Estimates for ideal, clean interfaces

Within estimated r2SCAN+rVV10, Nb3Se4(10-10) [P63/m] grown on CoGa(110) [Pm-3m] is found to have a work of separation of 1.5 J/m².